Estimates, from a fitted model

For the model, U2NiGeH4O11 gets an ML-estimated enthalpy of formation of -2.15 eV per atom.